We used a machine-learned model to estimate what the named method would give for every value below; these are not calculations or measurements. Some random noise has been added.

Within the ML-r²SCAN approximation, the segregation energy (energy change on moving the dopant from inside the semiconductor to its most stable interface site) for the Co interstitial in the interfacial region of V3Ge/silicon(111) (remark: an idealized interface) takes the value -2.7 eV.
When the titanium nitride (001)-on-Mo-terminated dimolybdenum boride (001) interface carrying 2.5 atoms of Ti per square nanometre (remark: not checked against measurements) is treated with ML-r²SCAN, the interfacial work of separation is 2.06 J/m².
If ML-r²SCAN is used for the Ir2Si/silicon(111) interface with P substituting for Si (remark: an idealized interface), the resulting solute segregation energy (energy with the dopant at its preferred interface site less that with it in the semiconductor) is -1.39 eV.
The entry for an interface holding 1.29 ML of O between strontium(111) and Al-terminated vanadium aluminum carbide (0001) (remark: this method has passed no lab check, and failed one on pairs that react) records the ML-r2SCAN+rVV10 relaxed work of separation (impurity left on the energetically preferred surface) as about 0.61 J/m².
ML-r2SCAN+rVV10 puts the relaxed work of separation (impurity left on the energetically preferred surface) for antimony(0001) deposited over an amount of C equivalent to 1.12 ML on C-terminated ditungsten carbide (110) (remark: this method has passed no lab check, and failed one on pairs that react) at 0.51 J/m².
We consider the barium(110)/N-terminated Ti3AlN(001) boundary decorated with 14.1 C atoms per square nanometre (remark: this method has passed no lab check, and failed one on pairs that react), for which the ML-r2SCAN+rVV10 work of adhesion (energy per area to part the interface into relaxed surfaces, leaving the impurity where the energy is lower) is 3.1 J/m².
For reference, the ML-r²SCAN relaxed adhesion energy (work per area to split the interface, minimized over which surface keeps the impurity) for the cerium(001)/tantalum hemicarbide (01-12) boundary decorated with H impurities at 2.7e14 cm⁻² (remark: not checked against measurements) is about 2.81 J/m².
The relaxed work of separation (impurity left on the energetically preferred surface) that ML-r²SCAN assigns to the platinum(001)-on-PtCoO2(11-20) interface carrying 0.82 ML of Ti (remark: not checked against measurements) is 4.04 J/m².
If ML-r²SCAN is used for C on the Si sublattice at the interface of silicon(111) with an overlayer of Y3Ge5 (AlB2 type with ordered vacancies) (remark: an idealized interface), the resulting interface segregation energy (referenced to the dopant inside the semiconductor, negative if the best interface site attracts it) is 0.1 eV.
Within the ML-r²SCAN approximation, the separation energy per unit area (after relaxation, impurity kept on the side that minimizes the energy) for the molybdenum(110)/Hf-terminated strontium hafnate (101) interface after the addition of 1/4 ML of C (remark: not checked against measurements) takes the value about 1.17 J/m².
ML-r²SCAN predicts the interface segregation energy (referenced to the dopant inside the semiconductor, negative if the best interface site attracts it) for the H interstitial at the interface between a-In0.8Nb0.2O1.7 and silicon(100) (remark: an idealized interface; a learned potential made the glass) to be -2.08 eV.
We consider a vacancy of In next to Ag on In's site in zinc-blende InP (F-43m), for which the ML-HSE pairing energy (isolated defects minus complex) for neutral pair from neutral constituents is -0.01 eV.
The ML-r²SCAN prediction for the segregation energy (best interface site versus semiconductor bulk, negative values favour pile-up) of the a-Al0.5Ca0.5O0.91N0.23/Si3Ge(001) heterointerface hosting Ga substituting for Si (remark: an idealized interface; a learned potential made the glass) is about 0.09 eV.
The predicted pairing energy (isolated neutral defects minus neutral pair, positive if bound) for the first-neighbour pair formed by Te on the Se sublattice and an adsorbed Ru atom in tungsten diselenide monolayer, using ML-HSE, is 0.58 eV.
Density functional theory with ML-HSE puts the E_bind (neutral defects, positive means attraction) for a nearest-neighbor Li_In–Ni_i pair in CuAu-I ordered In0.5Ga0.5As (P-4m2, ordered alloy phase) at about 1.06 eV.
In this work, the E$_{b}$ (positive if bound) for neutral defects for Pd at an interstitial site complexed with Cl at an interstitial site (Pd$_{i}$–Cl$_{i}$) in CuAu-I ordered InGaAs$_{2}$ (chemically ordered alloy) at the ML-HSE level is 0.6 eV.
For reference, the ML-HSE E<sub>b</sub> (neutral pair from neutral constituents, energy cost of separating the pair) for Br on Si's site next to C on Si's site in diamond cubic Si (Fd-3m) is about 1.5 eV.
